Machine-learning estimates, not calculations

surrogate r2SCAN+rVV10 predicts that cubic RhSi(110) on cubic ZrN(100) has an interface separation energy of 2.25 J m-2.
surrogate r2SCAN+rVV10 gives Fm-3m Pt(110) on Fm-3m Fe3Al(110) an interface separation energy of 5.41 J m-2.
surrogate r2SCAN+rVV10 gives cubic Ca(111) on AlB2-type ThNi2(0001) an interface separation energy of 3.07 J m-2.
surrogate r2SCAN+rVV10 gives tetragonal CoSn2(110) on fcc Ag(100) an interface separation energy of 1.67 J m-2.
surrogate r2SCAN+rVV10 gives the α-cristobalite-type SiO2(101)–Ce(001) interface (remark: this method failed a lab check: a work of adhesion's change between two substrates) a work of interfacial separation per unit area of 0.4 J m-2.
surrogate r2SCAN+rVV10 gives cubic CdSe(111)A on rhombohedral Ca2PI(0001) an interface separation energy of 0.67 J m-2.
surrogate r2SCAN+rVV10 gives P4/nmm LaCuOS(102) on Fm-3m MgSe(100) an interface separation energy of 1.08 J m-2.
surrogate r2SCAN+rVV10 predicts that hexagonal BaAgP(0001) on orthorhombic La3TaO7(110) has an interface separation energy of 1.81 J m-2.